A fitted model's guesses for possibly hypothetical materials:

We ran ML-r²SCAN on the lithium holmium copper oxide Li$_{7}$Ho$_{8}$CuO$_{16}$ (Pm) and found that its shear elastic modulus is 60 GPa.

When V<sub>3</sub>KO<sub>7</sub> (Pmmn, No. 59) is calculated with ML-r2SCAN+U, the shear elastic modulus is 25.5 GPa.

We ran ML-r²SCAN on Au<sub>2</sub>Al<sub>5</sub>Mg<sub>5</sub>La<sub>12</sub> (P4mm, No. 99) and found that its shear elastic modulus is 23.1 GPa.

We ran ML-r²SCAN on Zr<sub>2</sub>GeAsPo<sub>2</sub> (P-4m2, No. 115) and found that its shear elastic modulus is 23.3 GPa.

When Bi<sub>3</sub>Se<sub>7</sub> (P-1, No. 2) is calculated with ML-r²SCAN, the shear elastic modulus is 10.4 GPa.

When ZnAgPdSc (F-43m, No. 216) is calculated with ML-r²SCAN, the shear elastic modulus is 27.0 GPa.

When Hg<sub>3</sub>As<sub>2</sub>S<sub>6</sub> (P-3, No. 147) is calculated with ML-r2SCAN+rVV10, the shear elastic modulus is 12.3 GPa.

When Al<sub>4</sub>Pd<sub>2</sub>Tm<sub>3</sub> (P-6, No. 174) is calculated with ML-r²SCAN, the shear elastic modulus is 50 GPa.

We ran ML-r2SCAN+rVV10 on TiZn<sub>7</sub>Mg<sub>24</sub>Te<sub>32</sub> (Pc, No. 7) and found that its shear elastic modulus is 14.4 GPa.

When C<sub>7</sub>H<sub>8</sub>ClNOZn (P2<sub>1</sub>2<sub>1</sub>2<sub>1</sub>, No. 19) is calculated with ML-r2SCAN+rVV10, the shear elastic modulus is 6.1 GPa.

When Pt<sub>2</sub>CoTi (P4/mmm, No. 123) is calculated with ML-r²SCAN, the shear elastic modulus is 126 GPa.

We ran ML-r²SCAN on Be<sub>2</sub>GeO<sub>4</sub> (Pc, No. 7) and found that its shear elastic modulus is 91 GPa.

We ran ML-r²SCAN on Hf<sub>3</sub>Ra<sub>8</sub>Ge<sub>5</sub>O<sub>24</sub> (I4<sub>1</sub>/a, No. 88) and found that its shear elastic modulus is 65 GPa.

We ran ML-r²SCAN on Nb<sub>2</sub>Ge<sub>5</sub> (Pmmn, No. 59) and found that its shear elastic modulus is 93 GPa.

When Cu<sub>3</sub>Al<sub>6</sub>Si<sub>2</sub>Ge<sub>3</sub>O<sub>22</sub> (P4mm, No. 99) is calculated with ML-r2SCAN+rVV10, the shear elastic modulus is 87 GPa.

When CrH<sub>2</sub>P<sub>3</sub>O<sub>10</sub> (P6<sub>3</sub>, No. 173) is calculated with ML-r2SCAN+U, the shear elastic modulus is 36.0 GPa.

We ran ML-r2SCAN+rVV10 on Ba<sub>11</sub>P<sub>10</sub> (Immm, No. 71) and found that its shear elastic modulus is 21.1 GPa.

When Mg<sub>2</sub>NbTiZr<sub>8</sub>Sb<sub>4</sub> (I-42m, No. 121) is calculated with ML-r2SCAN+rVV10, the shear elastic modulus is 50 GPa.

When IrMnTi<sub>4</sub> (P4/mmm, No. 123) is calculated with ML-r²SCAN, the shear elastic modulus is 70 GPa.

When MgCuP<sub>2</sub>O<sub>7</sub> (P2<sub>1</sub>/c, No. 14) is calculated with ML-r²SCAN, the shear elastic modulus is 58 GPa.

When TlCdPS4 (I-4) is calculated with ML-r²SCAN, the shear elastic modulus is 8.8 GPa.

We ran ML-r²SCAN on Nb<sub>2</sub>Be<sub>3</sub>N<sub>4</sub> (P-6m2, No. 187) and found that its shear elastic modulus is 208 GPa.

When Cs<sub>4</sub>Ca<sub>4</sub>O<sub>11</sub> (P1, No. 1) is calculated with ML-r²SCAN, the shear elastic modulus is 20.8 GPa.

When TcRePb<sub>2</sub>O<sub>6</sub> (Imma, No. 74) is calculated with ML-r²SCAN, the shear elastic modulus is 75 GPa.

We ran ML-r²SCAN on Ga<sub>2</sub>Ir<sub>3</sub>Fe (P4/mmm, No. 123) and found that its shear elastic modulus is 92 GPa.

We ran ML-r2SCAN+rVV10 on NbCoBi<sub>2</sub>Se<sub>2</sub> (P2<sub>1</sub>, No. 4) and found that its shear elastic modulus is 39.4 GPa.

We ran ML-r²SCAN on BeK<sub>3</sub>F<sub>5</sub> (I4/mcm, No. 140) and found that its shear elastic modulus is 19.9 GPa.

When PuCs<sub>2</sub>O<sub>2</sub>Br<sub>4</sub> (C2/m, No. 12) is calculated with ML-r2SCAN+rVV10, the shear elastic modulus is 6.6 GPa.

When Ta<sub>7</sub>Si<sub>8</sub>MoPt<sub>2</sub> (Amm2, No. 38) is calculated with ML-r²SCAN, the shear elastic modulus is 112 GPa.

When Zn<sub>3</sub>Al<sub>6</sub>Sc<sub>2</sub>Ca (P-42m, No. 111) is calculated with ML-r²SCAN, the shear elastic modulus is 55 GPa.

We ran ML-r²SCAN on YMg12Mn4Co32Si16 (P3m1) and found that its shear elastic modulus is 103 GPa.

When Mg<sub>14</sub>Sb<sub>7</sub>Te<sub>4</sub>Rh<sub>8</sub>Au (F-43m, No. 216) is calculated with ML-r2SCAN+rVV10, the shear elastic modulus is 36.8 GPa.